Estimates, from a fitted model

For each compound: ML-estimated bulk modulus [gigapascals]; ML-estimated formation enthalpy [eV atom⁻¹]; ML-estimated modulus of elasticity [gigapascals]; ML-estimated Debye temperature θ_D [kelvin]; ML-estimated shear modulus [GPa]
Ba₁.₉₇FeO₆ReSr₀.₀₃ is 154 -2.43 157 359 59
Si₂Pt is 171 -0.44 188 361 70
Si₀.₈₅Ge₀.₁₅I₄ [Pa-3] is 9.2 -0.39 12.6 104 4.9
SrCr₂C [P6₃/mmc] is 100 -0.10 137 388 55
FeGe₂Se₃ is 39.9 -0.31 57 226 23
GaCsSiO₄ is 46.7 -2.71 67 327 27
SrTe₀.₇S₀.₃ is 41.6 -2.11 62 229 25
Zn₂TeO is 75 -1.07 72 253 27
BMo₃ is 298 -0.26 394 547 150
SrMgCr2P2O10 is 103 -2.78 148 558 60
NdI₃O₁₂ is 48.7 -0.80 64 282 25
Ba4Gd2As2WO15 is 82 -2.90 96 318 37
Ga₀.₈₆B₀.₁₄P is 95 -0.45 149 457 60
Mo₆LaS₈ is 93 -1.01 115 337 47
ScInO3 is 181 -2.92 199 510 74
GaCr₂Nb is 166 -0.18 231 453 90
TiIrSb0.95Ge0.05 is 157 -0.83 169 300 65
ZnCS₃ is 29.1 -0.33 38.3 267 15
Cr6Se is 133 -0.12 195 442 78
LaSiAs₆Rh₃ is 124 -0.69 166 322 65
Na₃SO₄ is 41.3 -2.00 54 414 21
RhNa₂O₃ [C2/m] is 93 -1.45 112 423 43
Mo₂.₈₅Zr₀.₁₅N₂ [R-3m] is 334 -0.46 374 533 140
K₃H₇Ru [P4₂/mnm] is 19.6 -0.31 28.7 290 12
Zn2FeH6 is 73 -0.03 105 458 40
FeH12C1.97Ag0.03S2O12F6 is 18.9 -1.32 24.6 303 10
ZnZr₃ is 100 -0.21 144 322 55
PbNiAl₂Cs₂Cl₁₄ is 13.2 -1.65 17.1 155 6.6
Co₂Zr₃N is 170 -0.84 201 350 75
Li₂SiPS₅ is 32.5 -0.96 43.1 323 17
Ga₂CaDy₂O₇ [I4/mmm] is 164 -3.16 196 488 77
In3FeO6 is 194 -1.86 185 447 69